Estimated by a model fitted to DFT

When β-KBiS2(10-14) grown on tetragonal BaTiO3(210) is calculated with surrogate r²SCAN+rVV10, the ideal work of separation is 1.09 J m⁻².